Properties predicted by machine learning for materials that may not exist

We ran ML-r²SCAN on Cu1 Ni1 Zn3 (space group Cmcm, no. 63) and found that its reflectivity (450 nm) is 53 %. We ran ML-r²SCAN on In2Ni2Si (space group Immm) and found that its ε_2 at 1.25 eV excluding the intraband (Drude) term is 22. We ran ML-r²SCAN on In1 Sn2 Zn1 (space group R3m, no. 160) and found that its λ × ρ_0 is 12 ×10⁻¹⁶ Ω m². When As8 Cu1 P22 Sb7 (space group P1̄, no. 2) (evaluated at temperature T = 300 K) is calculated with ML-r²SCAN+rVV10, the τ_median of heat-conducting phonons is 16 ps. We ran ML-r²SCAN on Ag2CoSnSe4 (space group I-42m) and found that its elastic stiffness constant C13 is 49 GPa. We ran ML-r²SCAN on As1 Ni6 Si1 (space group Cmcm, no. 63) and found that its elastic stiffness constant C13 is 166 GPa. When Cu9 Ge1 Mg2 (space group P4/mmm, no. 123) is calculated with ML-r²SCAN, the universal anisotropy factor A_U is 2.5. When C₁₂H₁₀N₂O₇P₂Zn₂ (space group P1̄, no. 2) is calculated with ML-r²SCAN+rVV10 shifted to the HSE06 gap, the Δn at 589 nm is 0.3. When Ca4 Ga3 Ge2 Ni3 Rh6 (space group R3̄m, no. 166) is calculated with ML-r²SCAN, the density of states at the Fermi level is 0.46 per eV per atom. We ran ML-r²SCAN on Al2 Au1 Cr1 Ir2 Ti2 (space group P4̄m2, no. 115) and found that its Weiss temperature θ_W is 388 K. When Al2Ni3Rh3 (space group Pmmm) is calculated with ML-r²SCAN, the hyperbolic bandwidth is 0.00 eV. When Cu15 Ga2 Ni3 Pd60 (space group P4/mmm, no. 123) is calculated with ML-r²SCAN, the elastic stiffness constant C66 is 75 GPa. When Ag1 As4 Nb1 O13 (space group P2₁2₁2₁, no. 19) is calculated with ML-r²SCAN, the Debye sound velocity v_D is 2.7 km s⁻¹. When amorphous 58.2SiO₂-26.2Y₂O₃-15.6Al₂O₃ (mol%) is calculated with ML-r²SCAN+rVV10 (remark: a learned potential made the glass), the mean cation coordination number is 5.0. When In1 Mg2 N4 V1 (space group I4̄2m, no. 121) is calculated with ML-r²SCAN+rVV10 shifted to the HSE06 gap, the Δn at 589 nm is 0.13. When Ba3 Ca1 O6 Pd1 (space group P1̄, no. 2) is calculated with ML-r²SCAN, the position of the strongest infrared absorption band is 441 cm⁻¹.